We used a machine-learned model to estimate what the named method would give for every value below; these are not calculations or measurements. Some random noise has been added.

We consider TiN(001) on La-ended X1 oxyorthosilicate-type La2SiO5(010) with 1.1e15 atoms/cm² of Cl trapped beneath the film (remark: not checked against measurements), for which the ML-estimated r2SCAN work of adhesion (energy per area to part the interface into relaxed surfaces, leaving the impurity where the energy is lower) is about 0.95 J/m2.
Density functional theory with ML-estimated r2SCAN puts the interface segregation energy (lowest-energy interface site minus semiconductor bulk site) for the ScGa2 (relaxed from COD 1523235)/SiGe(001) interface with Zr at an interstitial site (remark: an idealized interface) at -2.3 eV.
For a system consisting of the interface between Mo(110) and A-type sesquioxide-type La2O3(0001) containing N at 10.3 atoms per nm² (remark: this method failed a lab check: a work of adhesion's change between two substrates), the ML-estimated r2SCAN+rVV10 relaxed separation work (lower of the values for leaving the impurity on the film or on the substrate) is 1.45 J/m2.
What does ML-estimated HSE06 give for the binding energy (drop in energy from two distant neutral defects to one neutral pair) of a defect pair in monolayer MoTe2 with W occupying one Te site next to Si at a site normally held by Mo? about 2.3 eV.
The ML-estimated HSE06 functional places the neutral-pair binding energy for a complex of Pt at a site normally held by Zn and the Sn_Zn substitutional defect at nearest-neighbour separation in zinc-blende ZnSe at 1.3 eV.
System: the Ta_i defect added to the vacancy-centred As2V cluster in germanium (remark: all defects neutral); functional: ML-estimated HSE06; interstitial trapping energy: about 2.7 eV.
Our ML-estimated r2SCAN estimate of the dopant segregation energy for Y (hcp) on Si(110) with an extra C atom between lattice sites at the interface (remark: an idealized interface) is -2.7 eV.
The short answer is that the ML-estimated r2SCAN dopant segregation energy (best interface site relative to the semiconductor interior, negative if the interface is preferred) for an interface between NbGe2 and Si(110) containing one W atom in an interstitial position (remark: an idealized interface) is -2.6 eV.
In ML-estimated HSE06, the complex binding energy (sum of the two neutral formation energies minus that of the neutral pair) associated with one Mo atom in an interstitial position adjacent to the H_i defect in AlAs (F-43m) is about 1.5 eV.
As for Mo(110) on Mo-ended cubic perovskite-type SrMoO3(001) with 1.1e15 Zr atoms per square centimetre trapped beneath the film (remark: not checked against measurements), the interfacial work of separation (both surfaces relaxed, impurity retained by the one that binds it more strongly) with ML-estimated r2SCAN comes out at 2.9 J/m2.
In the ML-estimated r2SCAN+rVV10 description of the Pd(001)/rutile-type SnO2(101) interface with 6.8e14 atoms/cm² of F (remark: this method failed a lab check: a work of adhesion's change between two substrates), the work of adhesion (energy per area to part the interface into relaxed surfaces, leaving the impurity where the energy is lower) is 2.12 J/m2.
In ML-estimated HSE06, the incremental binding energy (separate cluster and interstitial minus the combined complex, all neutral) associated with the defect in Ge made by adding interstitial Au to a vacant site bordered by three Al in substitutional positions is about 4.6 eV.
ML-estimated r2SCAN puts the energy of segregation (dopant at the optimal interface site minus dopant in the semiconductor) for the P-on-Si substitution at the Hf3Si2 (U3Si2 type)/Si(111) interface (remark: an idealized interface) at -0.9 eV.
The predicted best-site segregation energy for interstitial Au at the interface that Si(001) forms with WGe2 (remark: an idealized interface), using ML-estimated r2SCAN, is about -1.88 eV.
The ML-estimated r2SCAN value of the interface segregation energy (lowest-energy interface site minus semiconductor bulk site) for an extra Nb atom between lattice sites where Sb (arsenic type) meets Ge(001) (remark: an idealized interface) is -1.6 eV.
ML-estimated HSE06 predicts the binding energy (energy released when two neutral defects form a neutral pair) for the nearest-neighbour pair of a vacancy left by a missing Zn atom and the vanadium-on-Zn substitution in ZnTe (F-43m) to be 2.3 eV.
